A fitted model's guesses (not simulated directly).

Crystal; Space group; Method; Formation enthalpy [eV atom⁻¹]
InFeSc2C; P4/mmm; ML-r2SCAN; -0.49
ReCo3Sr2AsSe7; P-43m; ML-r2SCAN; -0.72
SrTiZn12Pd2; P-3m1; ML-r2SCAN; -0.26
Mo3Zr; Cmcm; ML-r2SCAN; 0.00
NiZn3O4; Cm; ML-r²SCAN+U; -1.52
Cu8P; I4/mmm; ML-r2SCAN; 0.01
Sn4Ag10InAl; Pnn2; ML-r2SCAN; 0.05
RuNiCa2Ge2; P-4m2; ML-r2SCAN; -0.59